Estimates for ideal, clean interfaces

[estimated r2SCAN+rVV10] hexagonal Cr2AlC(0001)/orthorhombic Hf3AlN(001) interface: W_sep = 4.23 J/m²
[estimated r2SCAN+rVV10] hexagonal Ta2GaC(0001)/hexagonal TaB2(10-11) interface: W_sep = 4.74 J/m²
[estimated r2SCAN+rVV10] rhombohedral Pd20Te7(11-20)/cubic Li2Te(110) interface (remark: this method failed a lab check: work of separation): W_sep = 0.85 J/m²
[estimated r2SCAN+rVV10] P4/mbm Nb3Si2(110) on R-3c AlF3(10-14) (remark: this method failed a lab check: work of separation): W_sep = 1.52 J/m²